Approximate values from a learned model for materials that may not exist (not simulated directly)

We ran ML-r2SCAN with HSE06 band edges on MoIr₃ in contact with β-Ga₂O₃(2̄01) (remark: this method failed a lab check) and found that its barrier height ΦBn is 0.72 eV.
When ScP in contact with 4H-SiC(0001̄) is calculated with ML-r2SCAN with HSE06 band edges (remark: this method failed a lab check), the barrier height ΦBn is 2.12 eV.
We ran ML-r2SCAN with HSE06 band edges on NbSn₂ in contact with AlN(0001) (remark: this method failed a lab check) and found that its barrier height ΦBn is 1.85 eV.
When Pt₃Pb in contact with ZnS(110) is calculated with ML-r2SCAN with HSE06 band edges (remark: this method failed a lab check), the barrier height ΦBn is 1.75 eV.
We ran ML-r2SCAN with HSE06 band edges on PtBi₂ in contact with O-terminated diamond(111) (remark: this method failed a lab check) and found that its barrier height ΦBn is 3.84 eV.
When V₃Ir in contact with InAlAs₂(110) is calculated with ML-r2SCAN with HSE06 band edges (remark: this method failed a lab check), the barrier height ΦBn is 0.51 eV.
When PtAl₂ in contact with Si(111), with segregated Be is calculated with ML-r2SCAN with HSE06 band edges (remark: this method failed a lab check), the barrier height ΦBn is 0.73 eV.
We ran ML-r2SCAN with HSE06 band edges on MoPt₂Si₃ in contact with GaN(0001̄) (remark: this method failed a lab check) and found that its barrier height ΦBn is 0.65 eV.
We ran ML-r2SCAN with HSE06 band edges on InP₃ in contact with CdZnTe₂(001) (remark: this method failed a lab check) and found that its barrier height ΦBn is 0.77 eV.
We ran ML-r2SCAN with HSE06 band edges on Ta₂C in contact with Ga₂AsSb(001) (remark: this method failed a lab check) and found that its barrier height ΦBn is 0.05 eV.
When HfGa3 on CdSe(0001) is calculated with ML-r2SCAN with HSE06 band edges (remark: this method failed a lab check), the barrier height ΦBn is -0.39 eV.
We ran ML-r2SCAN with HSE06 band edges on ErSb in contact with O-terminated diamond(111) (remark: this method failed a lab check; 4f levels left out) and found that its barrier height ΦBn is 3.87 eV.
We ran ML-r2SCAN with HSE06 band edges on LaZn₅ in contact with AlGaN₂(0001) (remark: this method failed a lab check) and found that its barrier height ΦBn is 1.28 eV.
When Ni₂In₃ in contact with β-Ga₂O₃(100) is calculated with ML-r2SCAN with HSE06 band edges (remark: this method failed a lab check), the barrier height ΦBn is 0.42 eV.
When Ca in contact with AlN(0001) is calculated with ML-r2SCAN with HSE06 band edges (remark: this method failed a lab check), the barrier height ΦBn is 2.29 eV.
When ZrC in contact with AlSb(110) is calculated with ML-r2SCAN with HSE06 band edges (remark: this method failed a lab check), the barrier height ΦBn is 0.85 eV.
When Pd on Si(001) is calculated with ML-r2SCAN with HSE06 band edges (remark: this method failed a lab check), the barrier height ΦBn is 0.58 eV.
We ran ML-r2SCAN with HSE06 band edges on CoAs in contact with ZnO(0001) (remark: this method failed a lab check) and found that its barrier height ΦBn is -0.16 eV.
We ran ML-r2SCAN with HSE06 band edges on Zr₅Ge₃ in contact with O-terminated diamond(110) (remark: this method failed a lab check) and found that its barrier height ΦBn is 3.33 eV.
When TaMoN on 6H-SiC(000-1) is calculated with ML-r2SCAN with HSE06 band edges (remark: this method failed a lab check), the barrier height ΦBn is 1.07 eV.
When VPt on ZnSe(001) is calculated with ML-r2SCAN with HSE06 band edges (remark: this method failed a lab check), the barrier height ΦBn is 1.30 eV.
When WN in contact with Ge(110) is calculated with ML-r2SCAN with HSE06 band edges (remark: this method failed a lab check), the barrier height ΦBn is 0.42 eV.
We ran ML-r2SCAN with HSE06 band edges on ScAu in contact with AlGaN₂(0001) (remark: this method failed a lab check) and found that its barrier height ΦBn is 1.63 eV.
We ran ML-r2SCAN with HSE06 band edges on TaCo₂Ga in contact with 3C-SiC(001) (remark: this method failed a lab check) and found that its barrier height ΦBn is 0.51 eV.